Estimated by a model fitted to DFT

HoTl(100)/BaSnF6(01-12) stack by ML-predicted r²SCAN+rVV10 (remark: this method failed a lab check: work of separation) → work of separation W_sep 3.58 J/m²
Nb2C(100)/TeO2(101) stack by ML-predicted r²SCAN+rVV10 (remark: this method failed a lab check: work of separation) → work of separation W_sep 3.35 J/m²
P63/mmc NiAs(10-10) on Fm-3m Rh(110) by ML-predicted r²SCAN+rVV10 → work of separation W_sep 3.52 J/m²
CoSi(100)/AgCl(100) stack by ML-predicted r²SCAN+rVV10 (remark: this method failed a lab check: work of separation) → work of separation W_sep 1.19 J/m²
SrMg(111)/RuAl(110) stack by ML-predicted r²SCAN+rVV10 → work of separation W_sep 2.4 J/m²
NaInSe2(11-20)/tetragonal ZrO2(101) stack by ML-predicted r²SCAN+rVV10 → work of separation W_sep 0.71 J/m²
CuAu(101)/Ru7B3(0001) stack by ML-predicted r²SCAN+rVV10 → work of separation W_sep 3.48 J/m²
ZnCN2(110)/HgF2(110) stack by ML-predicted r²SCAN+rVV10 → work of separation W_sep 0.85 J/m²
KBr(100)/Mg3NF3(100) stack by ML-predicted r²SCAN+rVV10 → work of separation W_sep 0.35 J/m²
HoRh(111)/Ta2GaC(0001) stack by ML-predicted r²SCAN+rVV10 → work of separation W_sep 4.21 J/m²
Zr(0001) on MgTiO3(0001) (ilmenite structure) by ML-predicted r²SCAN+rVV10 (remark: this method failed a lab check: a work of adhesion's change between two substrates) → work of separation W_sep 1.87 J/m²
K(110)/Gd2O3(110) stack by ML-predicted r²SCAN+rVV10 (remark: this method failed a lab check: work of separation) → work of separation W_sep 1.29 J/m²
AgMg(110)/thortveitite-type Y2Si2O7(111) by ML-predicted r²SCAN+rVV10 (remark: this method failed a lab check: a work of adhesion's change between two substrates) → work of separation W_sep 1.02 J/m²
TiAlN2(001) [rock salt (100)]/Ge(111) stack by ML-predicted r²SCAN+rVV10 (remark: this method failed a lab check: work of separation) → work of separation W_sep 1.99 J/m²
ScSe(100)/In(110) stack by ML-predicted r²SCAN+rVV10 → work of separation W_sep 0.78 J/m²
TiGa3(101)/Mo2C(101) stack by ML-predicted r²SCAN+rVV10 → work of separation W_sep 3.95 J/m²